Learned estimates of DFT results for materials that may not exist (not first-principles results).

We ran ML-r²SCAN on orthorhombic Cu$_8$Ir$_7$PtV$_8$ (Imma, no. 74) (remark: probably metallic, and in good metals electrons carry most of the heat) and found that its minimum lattice thermal conductivity κ$_{min}$ is 1.1 W m⁻¹ K⁻¹.